About these data: all values are estimated by a machine-learned model of the named method and are neither calculated nor measured. Some random noise has been added.

Modelling a layer of Ba(110) on a substrate of Sc₂O₃(110) (bixbyite structure) with 9.5e14 B atoms per square centimetre sandwiched between them (remark: this method failed a lab check: a work of adhesion's change between two substrates) with ML-predicted r²SCAN+rVV10, one finds that the separation energy per unit area (after relaxation, impurity kept on the side that minimizes the energy) is about 0.9 J/m2.
The work of separation (relaxed separated slabs minus the joined interface, per unit area, with the impurity on its preferred side) for a layer of Cr(110) on a substrate of VC(110) (rock salt structure) with 9.6 atoms of O per square nanometre sandwiched between them (remark: not checked against measurements), according to ML-predicted r2SCAN, is about 1.4 J/m2.
For LaScO₃(001) (orthorhombic perovskite structure) coated with Ag(111), with 7.2e14 atoms/cm² of O at the boundary (remark: not checked against measurements), ML-predicted r2SCAN gives the interfacial work of separation (both surfaces relaxed, impurity retained by the one that binds it more strongly) as 1.2 J/m2.
Applied to the V(110)-on-V-ended V₂AlC(0001) (211 MAX structure) interface carrying Cl at 12.2 atoms per nm² (remark: not checked against measurements), ML-predicted r2SCAN gives the relaxed work of separation (impurity left on the energetically preferred surface) as 1.5 J/m2.
For the work of separation (relaxed, with the impurity staying on whichever surface gives the lower energy) of a film of TiAl(101) on TiSi-ended Ti₅Si₃(0001) (Mn5Si3 structure) with 3.1 atoms of F per square nanometre at the interface (remark: this method has passed no lab check, and failed one on pairs that react), ML-predicted r²SCAN+rVV10 yields about 2.2 J/m2.
With exchange and correlation described by ML-predicted r²SCAN+rVV10, the relaxed interfacial work of separation for the NiAl(110)/Si-ended Ti₃SiC₂(0001) (312 MAX structure) interface after the addition of O at a dose of 3.4e14 cm^-2 (remark: this method has passed no lab check, and failed one on pairs that react) is about 2.3 J/m2.
The entry for a film of RuAl(110) on WB(112) (α-MoB structure) with Cl impurities at 1.2e15 cm⁻² at the interface (remark: not checked against measurements) records the ML-predicted r2SCAN relaxed separation work as 1.0 J/m2.
Next is Zn(0001)/Ta₂C(011̄2) (anti-CdI2 structure) with an amount of N equivalent to 0.13 ML between film and substrate (remark: this method has passed no lab check, and failed one on pairs that react), where ML-predicted r²SCAN+rVV10 puts the relaxed film-substrate work of separation at 2.5 J/m2.
For the work of separation (relaxed, with the impurity staying on whichever surface gives the lower energy) for Pd(111) on MgAl₂O₄(001) (spinel structure) with Al at 3.1 atoms per nm² trapped beneath the film (remark: this method failed a lab check: a work of adhesion's change between two substrates), the ML-predicted r²SCAN+rVV10 value is about 1.43 J/m2.
The ML-predicted r2SCAN prediction for the relaxed separation work of Rh(111)/SiO₂(111) (α-cristobalite structure) with H at a coverage of 1/3 ML between film and substrate (remark: not checked against measurements) is about 0.4 J/m2.
The ML-predicted r²SCAN+rVV10 prediction for the film-substrate work of separation (including relaxation, with the impurity remaining on the surface where it is more stable) of a layer of W(110) on a substrate of Nb₂O₅(111) (B-type pentoxide structure) with N at a coverage of 0.57 ML sandwiched between them (remark: this method failed a lab check: a work of adhesion's change between two substrates) is 1.1 J/m2.
The table lists the ML-predicted r²SCAN+rVV10 work of separation (relaxed, with the impurity staying on whichever surface gives the lower energy) for IrO₂(101) (rutile structure) coated with Ag(001), with a sheet density of 1.3e15 Cr atoms per cm² at the boundary (remark: this method has passed no lab check, and failed one on pairs that react) as about 2.5 J/m2.
Density functional theory with ML-predicted r2SCAN puts the impurity-modified work of separation for Ru(0001) on PdCoO₂(011̄2) (delafossite structure) with 8.7 atoms of N per square nanometre between them (remark: not checked against measurements) at 1.03 J/m2.
With exchange and correlation described by ML-predicted r2SCAN, the separation energy per unit area (after relaxation, impurity kept on the side that minimizes the energy) for Pd(111) on BaO-ended BaSnO₃(001) (cubic perovskite structure) with Mg impurities at 5.9e14 cm⁻² between them (remark: not checked against measurements) is 1.9 J/m2.
